{"compound": "ZnO", "space_group": "P63mc", "system": "interstitial Ag", "method": "an ML model of the study of a defect (r2SCAN, against HSE06's band edges)", "remark": "further charges may be stable", "defect's formation energy in mid-gap, under the growth that favours it [eV]": 3.14}
{"compound": "CaMo13P9", "space_group": "P-6m2", "method": "ML-r²SCAN", "phonon-limited resistivity at 300 K [μΩ cm]": 97}
{"compound": "ZnS", "space_group": "P3m1", "system": "substitutional Pm on the Zn site", "method": "ML-r2SCAN with HSE06 band edges", "remark": "further charges may be stable; 4f levels left out", "transition level above valence band (+1/0) [eV]": 3.31}
{"compound": "SrSc4O7", "space_group": "Pmn21", "system": "(010) surface, from the bulk band edges", "method": "ML-r²SCAN", "ionization energy [eV]": 5.69}
{"compound": "Ti8Sn7PbO24", "space_group": "R-3", "method": "ML-r2SCAN+U", "estimated band gap [eV]": 1.74}
{"compound": "monolayer GeS on HfSiS", "method": "ML-r2SCAN+rVV10", "unrelaxed work of separation [J/m²]": 0.32}
{"compound": "amorphous Sb28As33Te39", "method": "ML-r2SCAN+rVV10", "remark": "a learned potential made the glass", "density [g/cm³]": 5.66}
{"compound": "CaRuF5 (010) surface", "space_group": "P2_1/c", "system": "from the bulk band edges", "method": "ML-r²SCAN", "ionization energy [eV]": 6.05}
{"compound": "LiLuZnSi", "space_group": "F-43m", "method": "ML-r²SCAN", "estimated band gap [eV]": 0.00}
{"compound": "Ag2Ge5Rh2N4O8", "space_group": "C2/m", "method": "ML-r²SCAN", "energy of formation [eV/atom]": -0.86}
{"compound": "BaRaYTaO6", "space_group": "P42/n", "method": "ML-r²SCAN", "estimated band gap [eV]": 4.03}
{"compound": "CaTh4Mg7S16", "space_group": "Cm", "method": "ML-r2SCAN+rVV10", "mean linear thermal expansion at 300 K [ppm/K]": 11.0}